According to ML-r2SCAN and r2SCAN+rVV10, Si₁₆O₃₁ in C2 has a static ε_r of 4.36.
According to ML-r2SCAN+rVV10, amorphous Si84Sr9B7 oxynitride with 59% N (remark: a learned potential made the glass) has a Young's modulus of elasticity of 146 GPa.
According to an ML model of a dielectric-dependent hybrid with spin–orbit coupling, β-Sc₂O₃/β-Al₁.₂₅In₀.₂₅Ga₀.₅O₃, strained to β-Al₁.₂₅In₀.₂₅Ga₀.₅O₃ (010) (remark: this method failed a lab check) has a valence-band edge of β-Sc₂O₃ above that of β-Al₁.₂₅In₀.₂₅Ga₀.₅O₃ of 0.29 eV.
According to ML-DFT-r2SCAN, the In₂AsP(110)/YRh₅ interface has an interfacial energy γ of -1.03 J m-2.